Surrogate-model predictions

At the estimated HSE06 level, the Mn_i defect with an extra Ni atom between lattice sites as its nearest neighbour in diamond cubic Si (space group Fd-3m) shows an energy gain upon Mn_i(+2) + Ni_i(0) → Mn_i–Ni_i(+2) of 0.22 eV.